hexagonal MnAs(101̄1)/orthorhombic KCuO₂(010) by ML-r2SCAN+rVV10 with HSE06 band edges (remark: this method failed a lab check) → electron barrier height 0.42 eV
TeSeO₄ in Cc, N at the O position by ML-HSE06 hybrid DFT (remark: further charges may be stable) → (0/1−) CTL above the VBM 1.10 eV
tetragonal ZrO₂(101)/SiC(111)A (F4̄3m) heterojunction, fit 3 by ML-r2SCAN+rVV10 with HSE06 band edges → hole barrier from ZrO₂ into SiC -2.55 eV
InAl3 in P63/mmc, (10-10) surface by ML-r2SCAN meta-GGA → γ_surf 0.62 J m⁻²
Na₂PdCl₄ (disodium tetrachloropalladate) in P4/ncc by ML-r2SCAN meta-GGA (remark: without LO-TO splitting) → highest phonon wavenumber at q = 0 (without LO–TO splitting) 332 cm-1
CdAl₂BeTe₅ in I4̄, absolute temperature 300 K by ML-r2SCAN+rVV10 → isotopically pure κ_ph 5.2 W/(m·K)
Sn₆Ni₇Be₂Ti₉Dy₃Ca₃ in P4/mmm by ML-r2SCAN meta-GGA → ħω_p 1.96 eV
LaScO3/PbSnO3 on BaTiO3(001) by an ML model of a dielectric-dependent hybrid with spin–orbit coupling (remark: this method failed a lab check) → electron barrier from LaScO₃ into PbSnO₃ -2.59 eV
CaMg₃As₆P₄Rh₂O₃₂ in P1̄ by ML-r2SCAN meta-GGA → CBM effective mass 2.50 mₑ
Al₂Cr₃B₂ in Fdd2 by ML-r2SCAN meta-GGA → ħω_p 1.74 eV
P63/mmc Hf3Al3C5(0001) on R3m GeTe(11-20) by ML-r2SCAN+rVV10 with HSE06 band edges (remark: this method failed a lab check) → electron barrier height 0.52 eV
Mg₂Sc₂Tb₃CaGe₄H₃ in P4/nmm by ML-r2SCAN meta-GGA → enthalpy of formation -0.81 eV per atom
Ga₄Sr₂BaO₉ in P1̄ by ML-r2SCAN meta-GGA → CBM effective mass 0.39 mₑ
C₃H₁₀Cl₅Hg₂N in P1̄ by ML-r2SCAN+rVV10 → estimated VBM–CBM gap 3.33 eV
C₁₁H₁₈F₃SeO₃ in P2₁/m by ML-r2SCAN+rVV10 → effective mass of holes 11.3 mₑ
Sn₂PdY₆ in Pmmm by ML-r2SCAN meta-GGA → estimated VBM–CBM gap 0.00 eV
YPd3 on AlAs(001) by ML-r2SCAN with HSE06 band edges (remark: this method failed a lab check) → electron barrier height 0.82 eV
Ga₂BaPo₄ in I422 by ML-r2SCAN+rVV10 → CBM effective mass 0.196 mₑ
Ga₈Al₂Sr₃Si₃Se₂₂ in P1 by ML-r2SCANh → ε_∞ 5.93
Rh₆GaScO₁₂ in R3̄ by ML-HSE06 hybrid DFT → estimated VBM–CBM gap 2.99 eV
Sr3Si5 in Cmcm by ML-GGA-PBEsol → G-modulus 35.4 GPa
Mn₃F₈ in Cc by ML-r2SCAN+U+rVV10 → compression modulus 33.4 GPa
Cr(110) contact to monolayer MoS₂ by ML-r2SCAN+rVV10 → W_ad (unrelaxed) 2.08 J m⁻²
RhNi₃Ge₂ in Pmc2₁ by ML-r2SCAN meta-GGA → compression modulus 198 GPa